Properties predicted by machine learning for possibly hypothetical materials (not first-principles results):

formula; symmetry; case; method; remark; result
TiCo5Si4; P4/mmm; (110) surface; an ML model of the study of adsorption in HSE06 (starting from r²SCAN's structures); -; adsorption energy of O by HSE06 -1.44 eV
β-AlGaO3/β-Al1.5In0.25Ga0.25O3 heterojunction, strained to β-Al1.5Ga0.5O3 (010); -; -; an ML model of a dielectric-dependent hybrid + spin-orbit coupling; this method failed a lab check; electron barrier from the first layer into the second -0.22 eV
Pd2Te3; Fmmm; -; ML-r²SCAN+D4; -; formation energy -0.25 eV per atom
two-layer FeBr2; -; -; ML-r²SCAN+rVV10; this method failed a lab check; work of separation 0.214 J/m²
Cs6RbVSe7S15; P-1; -; ML-r²SCAN+rVV10; -; shear modulus 6.7 GPa
CuAl(11-2)/NiSi3P4(100) interface; -; -; ML-r²SCAN+rVV10 with HSE06 band edges; this method failed a lab check; electron barrier 0.55 eV
melt-quenched amorphous silicon titanium lanthanum oxide (Si0.76Ti0.13La0.11O1.945); -; -; ML-DFT-HSE06; a learned potential made the glass; estimated gap with tail states 4.94 eV
Y3U2PuTe6; C2/m; -; ML-DFT-HSE06; -; estimated band gap 0.00 eV
Sc5Si3(10-10)/Ba3P14(011) interface; -; -; ML-r²SCAN+rVV10 with HSE06 band edges; this method failed a lab check; electron barrier 0.84 eV
melt-quenched amorphous titanium tantalum tellurium niobium oxide (Ta/(Ti+Ta+Te+Nb) = 0.27, Te/(Ti+Ta+Te+Nb) = 0.15, Nb/(Ti+Ta+Te+Nb) = 0.06); -; -; ML-DFT-r2SCAN; a learned potential made the glass; static dielectric constant 24.6
Mo5Si3(110)/Bi2Se3(0001) interface; -; -; ML-r²SCAN+rVV10; this method failed a lab check; work of separation 1.81 J/m²
Zn3GaSi2Ir4; Pmm2; -; ML-DFT-r2SCAN; -; formation energy -0.47 eV per atom
CaCd2As2(0001)/Xe(111) interface; -; -; ML-r²SCAN+rVV10; this method failed a lab check; work of separation 0.20 J/m²
1L-WSSe (S side down)/Fe(100); -; -; ML-r²SCAN+rVV10 with HSE06 band edges; this method failed a lab check; electron barrier 0.44 eV
Sr4Sn5GeO16; Cm; Sr migration by the vacancy mechanism, charge: 2, path: the easiest; ML-r²SCAN on a learned potential's paths; -; migration barrier 1.99 eV
Ca2PtO3Ge4; P-4m2; -; ML-DFT-r2SCAN; -; estimated band gap 0.00 eV